Surrogate-model predictions

We ran ML-estimated r²SCAN on Mo migration by the interstitial mechanism in AlAs in F-43m (zinc-blende, charge 0) and found that its migration barrier is 1.52 eV.

We ran surrogate HSE on C on N's site next to In on Al's site in wurtzite AlN in P63mc (remark: shallow levels aren't counted) and found that its (3+/1+) thermodynamic transition level above the valence band edge is 0.48 eV.

When K on In's site next to Sb on In's site in bixbyite In2O3 in Ia-3 is calculated with ML-predicted HSE, the complex binding energy (neutral defects, energy released on pairing) is 4.95 eV.

When the Cr–Be complex ($\mathrm{Cr_{i}}$–$\mathrm{Be_{i}}$) in rutile TiO$_2$ in P4$_2$/mnm is calculated with ML-estimated HSE, the complex binding energy (neutral defects, energy released on pairing) is 0.27 eV.

We ran ML-HSE on the Sr–Na complex ($\mathrm{Sr_{Hf}}$–$\mathrm{Na_{Hf}}$) in m-HfO$_2$ and found that its complex binding energy ($\mathrm{Na_{Hf}}^{0}$ + $\mathrm{Sr_{Hf}}^{0}$ -> ($\mathrm{Na_{Hf}}$-$\mathrm{Sr_{Hf}}$)$^{0}$, energy released on pairing) is 1.51 eV.

When the N–Be complex ($\mathrm{N_{i}}$–$\mathrm{Be_{Al}}$) in α-Al$_2$O$_3$ is calculated with ML-HSE (remark: shallow levels aren't counted), the (0/1-) thermodynamic transition level below the conduction band edge is 4.48 eV.

We ran ML-predicted HSE on the vacancy–Cu complex ($\mathrm{V_{Mg}}$–$\mathrm{Cu_{Mg}}$) in MgO and found that its complex binding energy ($\mathrm{Cu_{Mg}}^{0}$ + $\mathrm{V_{Mg}}^{2-}$ -> ($\mathrm{Cu_{Mg}}$-$\mathrm{V_{Mg}}$)$^{2-}$, energy released on pairing) is 0.29 eV.

We ran estimated HSE on the O–Sc complex ($\mathrm{O_{i}}$–$\mathrm{Sc_{Zr}}$) in monoclinic ZrO$_2$ in P2$_1$/c and found that its complex binding energy (Fermi level at the conduction band minimum, energy released on pairing) is -0.22 eV.

When the Ga–B complex ($\mathrm{Ga_{C}}$–$\mathrm{B_{C}}$) in 3C-SiC is calculated with ML-HSE, the complex binding energy ($\mathrm{B_{C}}^{1-}$ + $\mathrm{Ga_{C}}^{1-}$ -> ($\mathrm{B_{C}}$-$\mathrm{Ga_{C}}$)$^{2-}$, energy released on pairing) is -0.43 eV.

We ran ML-HSE on the Zr–Sn complex ($\mathrm{Zr_{Ga}}$–$\mathrm{Sn_{Ga}}$) in GaAs (remark: shallow levels aren't counted) and found that its (2+/0) thermodynamic transition level above the valence band edge is 1.34 eV.

When the K–Nb complex ($\mathrm{K_{i}}$–$\mathrm{Nb_{Ga}}$) in beta-Ga$_2$O$_3$ is calculated with surrogate HSE, the complex binding energy ($\mathrm{Nb_{Ga}}^{2+}$ + $\mathrm{K_{i}}^{1+}$ -> ($\mathrm{Nb_{Ga}}$-$\mathrm{K_{i}}$)$^{3+}$, energy released on pairing) is -0.64 eV.

We ran ML-estimated HSE on the Re–I complex ($\mathrm{Re_{Cd}}$–$\mathrm{I_{Te}}$) in CdTe (remark: shallow levels aren't counted) and found that its (2+/1+) thermodynamic transition level above the valence band edge is 0.81 eV.